# Learned estimates of DFT results for possibly hypothetical materials

1. a-SiO2-B2O3-Y2O3 (molar ratio 73.4:19:7.6): ML-r²SCAN+rVV10 (remark: a learned potential made the glass) Young's modulus of elasticity 56 GPa
2. a-P60Fe22Si18: ML-r2SCAN meta-GGA (remark: a learned potential made the glass; the modulus is about 15% above a fully relaxed glass's) Young's modulus of elasticity 120 GPa
3. amorphous Ti65Si35 oxide: ML-r²SCAN+rVV10 (remark: a learned potential made the glass) Young's modulus of elasticity 86 GPa
4. amorphous Se74Hf19Si7: ML-r2SCAN meta-GGA (remark: a learned potential made the glass; the modulus is about 15% above a fully relaxed glass's) Young's modulus of elasticity 24.5 GPa
5. a-SrO-La2O3-Bi2O3 (molar ratio 72.6:19.1:8.3): ML-r²SCAN+rVV10 (remark: a learned potential made the glass) Young's modulus of elasticity 54 GPa
6. Al86W11Cu3 metallic glass: ML-r2SCAN meta-GGA (remark: a learned potential made the glass; the modulus is about 15% above a fully relaxed glass's) Young's modulus of elasticity 115 GPa
7. a-Te0.69Ta0.31O0.97N0.79: ML-r²SCAN+rVV10 (remark: a learned potential made the glass) Young's modulus of elasticity 64 GPa
8. amorphous Hf75Cu25 oxide: ML-r²SCAN+rVV10 (remark: a learned potential made the glass) Young's modulus of elasticity 136 GPa
9. a-Si0.76Na0.24O1.52N0.08: ML-r²SCAN+rVV10 (remark: a learned potential made the glass) Young's modulus of elasticity 62 GPa
10. a-HfO2-Al2O3-SiO2 (molar ratio 76.7:16.3:7): ML-r²SCAN+rVV10 (remark: a learned potential made the glass) Young's modulus of elasticity 148 GPa
11. a-As33Se31Te29Sb7: ML-r²SCAN+rVV10 (remark: a learned potential made the glass) Young's modulus of elasticity 17.7 GPa
12. a-C47Si28H14W11 (ρ = 2.438 g/cm³): ML-r²SCAN+rVV10 (remark: a learned potential made the glass) Young's modulus of elasticity 203 GPa
13. a-In2O3-BaO-Ga2O3-CaO (molar ratio 38.5:37:9.6:14.8): ML-r²SCAN+rVV10 (remark: a learned potential made the glass) Young's modulus of elasticity 71 GPa
14. a-Nb2O5-HfO2-Ta2O5 (molar ratio 32.2:60.1:7.7): ML-r²SCAN+rVV10 (remark: a learned potential made the glass) Young's modulus of elasticity 98 GPa
15. amorphous Fe72Al12W11Zr5: ML-r2SCAN meta-GGA (remark: a learned potential made the glass; the modulus is about 15% above a fully relaxed glass's) Young's modulus of elasticity 143 GPa
16. a-Ga2O3-B2O3-ZrO2 (molar ratio 61.2:33:5.8): ML-r²SCAN+rVV10 (remark: a learned potential made the glass) Young's modulus of elasticity 90 GPa
17. a-Si0.7Ba0.25Al0.05O0.86N0.58: ML-r²SCAN+rVV10 (remark: a learned potential made the glass) Young's modulus of elasticity 88 GPa
18. a-Nb2O5-SiO2-WO3 (molar ratio 37.9:37.2:24.8): ML-r²SCAN+rVV10 (remark: a learned potential made the glass) Young's modulus of elasticity 49.5 GPa
19. a-Si62Te38: ML-r²SCAN+rVV10 (remark: a learned potential made the glass) Young's modulus of elasticity 40.6 GPa
20. a-Ta2O5-Al2O3 (molar ratio 72:28): ML-r²SCAN+rVV10 (remark: a learned potential made the glass) Young's modulus of elasticity 96 GPa
21. a-Al2O3-SiO2-B2O3-Bi2O3 (molar ratio 29.3:49.6:15:6): ML-r²SCAN+rVV10 (remark: a learned potential made the glass) Young's modulus of elasticity 70 GPa
22. a-As54S46: ML-r²SCAN+rVV10 (remark: a learned potential made the glass) Young's modulus of elasticity 16.4 GPa
23. a-ZrO2-Al2O3-La2O3-HfO2 (molar ratio 57.3:14:13.4:15.3): ML-r²SCAN+rVV10 (remark: a learned potential made the glass) Young's modulus of elasticity 123 GPa
24. a-SiO2-SrO-Ta2O5 (molar ratio 70.5:24.2:5.3): ML-r²SCAN+rVV10 (remark: a learned potential made the glass) Young's modulus of elasticity 63 GPa